Surrogate-model predictions for known or invented materials

When tetragonal BaAu₃Al₄ (space group P4/mmm, #123) is calculated with ML-r2SCAN meta-GGA, the predicted band gap is 0.00 eV. When CuAu(101) on BeO(10−10) (wurtzite structure) is calculated with ML-r²SCAN+rVV10 with HSE06 band edges, the electron barrier is 5.65 eV.